Estimates, from a fitted model

For each compound: ML-estimated static dielectric constant; ML-estimated enthalpy of formation [eV per atom]
Hg0.2Zn0.8O is 10.4 -1.48
Tl₃AsO₃ is 17.1 -1.00
TiNbInO₆ (No. 136) is 41.0 -2.73
GaSe₀.₂P₀.₈ is 11.2 -0.59
Li₃CdMgCr₃O₈ is 15.0 -2.32
SrMg(SiO₃)₂ is 7.8 -3.33
Ba₂Cu(ClO)₂ is 9.5 -2.42
La2CdSnO6 is 19.3 -2.80
Ba₃CdIr₀.₇₅Os₀.₂₅O₆ is 15.6 -2.25
Sr₂NdNb₀.₇Ta₀.₃Ce₀.₀₁₈O₆.₀₄ is 30.6 -3.36
Mg₀.₆₈Ba₀.₃₂MnO₃ is 16.5 -2.47
Ti₀.₅₆Sn₀.₄₄PbO₃ is 760 -2.11
AgTa₀.₃Nb₀.₇O₃ is 314 -2.11
Ba4EuBi3O10 is 24.4 -2.43
Na3LiWN0.05O4.95 is 10.5 -2.20
Gd₁.₄Dy₀.₆S₃ is 19.9 -2.33
CaWN₂O is 32.5 -1.49